ML estimates for known or invented materials:

Crystal  Symmetry  System  Method  Result
MoMgCa2O6  No. 69  -  ML-r2SCAN+U  m_h* 2.52 m_0
C7H3F3O2  No. 14  -  ML-r2SCAN+rVV10  m_h* 6.6 m_0
VNICl3  No. 2  -  ML-r2SCAN+U+rVV10  m_h* 3.7 m_0
SnEu2GeB3N7  No. 160  -  ML-r2SCAN  m_h* 19.7 m_0
Mg3O5B  No. 55  -  ML-r2SCAN+U  m_h* 6.1 m_0
HfGe2N4  No. 194  -  ML-r2SCAN  m_h* 1.18 m_0
C7H5N3O6  P-1  -  ML-r2SCAN+rVV10  m_h* 7.3 m_0
OsAg2BaBr8  No. 2  -  ML-r2SCAN+rVV10  m_h* 2.67 m_0
UPbBa3S6  No. 167  -  ML-r2SCAN+rVV10  m_h* 4.5 m_0
Cu2FeAlO4  P-3m1  -  ML-r2SCAN  m_h* 5.0 m_0
C20H28Br2N8  No. 2  -  ML-r2SCAN+rVV10  m_h* 8.2 m_0
MoCrSr2O6  No. 12  -  ML-r2SCAN  m_h* 2.63 m_0
RuK2Cl2F4  No. 14  -  ML-r2SCAN  m_h* 14.4 m_0
Cd2BeSe3  No. 69  carriers: holes  ML-HSE06 with spin-orbit coupling where it matters, averaged at 300 K, over all directions  average hole effective mass (HSE06) 0.62 m_0
CdBiAgF6  No. 2  -  ML-r2SCAN  m_h* 11.3 m_0
PtPd7I8Br8  No. 15  -  ML-HSE06 with spin-orbit coupling where it matters, averaged at 300 K, over all directions  average hole effective mass (HSE06) 2.20 m_0
CuSi2O5  No. 2  -  ML-r2SCAN+U  m_h* 12.7 m_0
LiCl3  No. 19  -  ML-r2SCAN+U  m_h* 3.9 m_0
WSr3O5Cl2  No. 63  -  ML-r2SCAN  m_h* 2.78 m_0
ZnNi3O4  No. 123  -  ML-r2SCAN  m_h* 1.23 m_0
C20H22F4I2N4O2  No. 2  -  ML-r2SCAN+rVV10  m_h* 7.6 m_0
CaMg3WO7  Pmmm  -  ML-r2SCAN  m_h* 2.17 m_0
CoCrF5  P-1  -  ML-r2SCAN+U  m_h* 14.2 m_0
InScSrS4  No. 111  -  ML-r2SCAN  m_h* 1.22 m_0